Output of a DFT surrogate for real and hypothetical materials (not simulated directly).

film of Mo$_3$Nb on a-Al$_2$O$_3$, with 4.5 interfacial O atoms per nm² by ML-r2SCAN meta-GGA (remark: a learned potential made the glass; this method failed a lab check) → effective work function 4.40 eV